rhombohedral Al5Ti2ScYSr (space group R3m) | ML-r2SCAN meta-GGA | bulk modulus 76 GPa
hexagonal ordered ZnSe0.375S1.625 (space group P-6m2) | ML-r2SCAN meta-GGA | bulk modulus 56 GPa
tetragonal SnAg6Ga7Al3Ba2 (space group I4/mmm) | ML-r2SCAN meta-GGA | bulk modulus 66 GPa
orthorhombic ScLi2H3 (space group Immm) | ML-r2SCAN meta-GGA | bulk modulus 53 GPa
trigonal Sc2S3 (space group P-3m1) | ML-r²SCAN+rVV10 | bulk modulus 42.4 GPa
Cd3Se2S (space group Cmc21) | ML-r2SCAN meta-GGA | bulk modulus 55 GPa
cubic ordered Mg2Sn0.75Si0.25 (space group Pm-3m) | ML-r2SCAN meta-GGA | bulk modulus 48.5 GPa
orthorhombic Ti2B3 (space group Cmcm) | ML-r²SCAN+rVV10 | bulk modulus 247 GPa